At the ML-r2SCAN+rVV10 level, tetragonal CaWO4 (112) grown on trigonal TiS2 (0001) (remark: this method failed a lab check) shows a work per unit area to separate the interface into two free surfaces of 0.27 J/m².
At the ML-r2SCAN+rVV10 level, cubic Sr3SnO (110) grown on hexagonal YGa2 (10-11) (remark: this method failed a lab check) shows a work per unit area to separate the interface into two free surfaces of 1.02 J/m².
According to ML-r2SCAN+rVV10, trigonal Ti3O (0001) grown on hexagonal Pr (0001) (remark: this method failed a lab check) has a work per unit area to separate the interface into two free surfaces of 2.86 J/m².
At the ML-r2SCAN+rVV10 level, hexagonal Re (10-11) grown on tetragonal CoGa3 (100) (remark: this method failed a lab check) shows a work per unit area to separate the interface into two free surfaces of 4.28 J/m².